Output of a DFT surrogate for materials that may not exist (not first-principles results)

ML-r2SCAN+U gives Al₈Mn₃NiO₁₆ (#14) (remark: without LO-TO splitting) a top zone-centre optical mode of 794 1/cm.
ML-r2SCAN predicts that F₆PbZn (#148) (remark: without LO-TO splitting) has a top zone-centre optical mode of 541 1/cm.
ML-r2SCAN predicts that FeAgSb (P4/nmm) (remark: without LO-TO splitting) has a top zone-centre optical mode of 223 1/cm.
ML-r2SCAN predicts that Al₂BaSi₂ (#164) (remark: without LO-TO splitting) has a top zone-centre optical mode of 357 1/cm.